Machine-learning estimates for materials that may not exist (not first-principles results).

(10$\bar{1}$7)-oriented Ho$_4$CaO$_2$N$_3$ surface (R$\bar{3}$m, rhombohedral) by ML-r2SCAN+rVV10 => work function 2.58 eV
(001)-oriented Pr$_5$B$_2$C$_5$ surface (P4/ncc, tetragonal) by ML-r²SCAN => work function 2.67 eV
I4/mmm Y2BiO2(101) on R-3c AlF3(0001) by ML-r2SCAN+rVV10 with HSE06 band edges (remark: this method failed a lab check) => electron barrier height 2.51 eV
amorphous Si55Y39Sc6 oxynitride with 15% N by ML-HSE06 (remark: a learned potential made the glass) => estimated energy gap including band tails 4.80 eV
NpO$_5$I (Pna2$_1$, orthorhombic) by ML-r²SCAN => static dielectric constant 12.6
Mn$_8$CoSe$_8$ (Pnma, orthorhombic), v$_{Se}$ migration, path: the easiest by ML-r2SCAN on a learned potential's paths => activation energy for migration 1.14 eV
Ti$_2$GeO$_6$ (P4$_2$/mnm, tetragonal) by ML-r²SCAN (remark: without LO-TO splitting) => highest optical phonon frequency at Γ 818 cm^-1
GaMgAg$_2$F$_7$ weberite by ML-HSE06 => ε$_∞$ 2.34
GaSc$_3$Li$_4$ (Immm, orthorhombic) by ML-r²SCAN => shear modulus 24.9 GPa
amorphous La52Pb39Hf9 oxide by ML-r2SCAN+rVV10 (remark: a learned potential made the glass) => E-modulus 54 GPa
amorphous Ge54Y36Ti10 oxide by ML-r2SCAN+rVV10 (remark: a learned potential made the glass) => mass density (ρ) 4.67 g/cm^3
RbCuAs3 (C2/c) by ML-HSE06 => formation enthalpy -0.25 eV per atom